Surrogate-model predictions

ML-r2SCAN+rVV10 gives Pm-3m NiAl(111) on R-3m SmSI(0001) (remark: this method failed a lab check: work of separation) an ideal work of separation of 0.53 J m⁻².
ML-r2SCAN+rVV10 gives Cmcm ZrSi2(001) on I4/mmm BaO2(001) (remark: this method failed a lab check: work of separation) an ideal work of separation of 1.37 J m⁻².
ML-r2SCAN+rVV10 gives SnO2(100) (P4_2/mnm) on top of YScO3(001) (Pnma) an ideal work of separation of 2.99 J m⁻².
ML-r2SCAN+rVV10 gives Ni(001)/FeSi-type RhSi(001) (remark: this method has passed no lab check, and failed one on pairs that react) an ideal work of separation of 3.79 J m⁻².